These calculated values have been blurred a little, so none is exact

At the approximate HSE06 hybrid DFT level, the Sn_C–C_i complex in diamond (carbon) (remark: Sn_C–C_i(+1) may not be converged; Sn_C–C_i(0) may not be converged) shows a transition level above valence band (+1/0) of 0.99 eV.

According to approximate HSE06 hybrid DFT, the Mg_Hf–W_Hf complex in ordered Hf0.5Zr0.5O2 (space group Pc, #7) (ordered arrangement of the alloy atoms) (remark: the host may rearrange around Mg_Hf–W_Hf(+3); the host may rearrange around Mg_Hf–W_Hf(+2)) has a transition level above valence band (+3/+2) of 0.48 eV.

At the approximate HSE06 hybrid DFT level, the Al_Hf–S_O complex in monoclinic hafnium oxide (remark: a level of Al_Hf–S_O may be missing) shows a transition level above valence band (+3/-1) of 2.57 eV.

According to approximate HSE06 hybrid DFT, the Cl_O–V_O complex in corundum (alumina) has a transition level above valence band (+1/0) of 6.51 eV.

At the approximate HSE06 hybrid DFT level, S on C's site next to vanadium (V, which isn't a vacancy) on Si's site in 4H-SiC (space group P63mc) shows a transition level above valence band (+3/+2) of 0.81 eV.

At the approximate HSE06 hybrid DFT level, the C_Si–O_i complex in beta-silicon nitride (remark: C_Si–O_i(+2) can rearrange into a lower defect; C_Si–O_i(0) can rearrange into a lower defect; C_Si–O_i can rearrange into a lower defect; the host may rearrange around C_Si–O_i(+2)) shows a transition level above valence band (+2/0) of -0.18 eV.

At the approximate HSE06 hybrid DFT level, the Cd_Ga–Zn_Ga complex in gallium nitride shows a transition level above valence band (0/-1) of 0.7 eV.

According to approximate HSE06 hybrid DFT, the Hf_Y–N_O complex in bixbyite yttrium oxide (remark: at or just beyond a band edge in HSE06) has a transition level above valence band (-1/-2) of 5.28 eV.

At the approximate HSE06 hybrid DFT level, the Si_Sc–Si_Sc complex in bixbyite scandium oxide shows a transition level above valence band (+3/+2) of 0.91 eV.

At the approximate HSE06 hybrid DFT level, N on O's site next to N on O's site in hexagonal La2O3 (space group P-3m1) (remark: a level of N_O–N_O may be missing) shows a transition level above valence band (+2/-2) of 2.55 eV.

At the approximate HSE06 hybrid DFT level, B on Al's site next to a vacancy of Al in wurtzite AlN (space group P63mc) (remark: B_Al–v_Al can rearrange into a lower defect) shows a transition level above valence band (-2/-3) of 3 eV.

At the approximate HSE06 hybrid DFT level, Sn on Si's site next to a vacancy of Si in α-quartz SiO2 (space group P3221) (remark: Sn_Si–v_Si(-1) can rearrange into a lower defect; Sn_Si–v_Si(-2) can rearrange into a lower defect; Sn_Si–v_Si(-2) may not be converged; Sn_Si–v_Si can rearrange into a lower defect) shows a transition level above valence band (-1/-2) of 5.13 eV.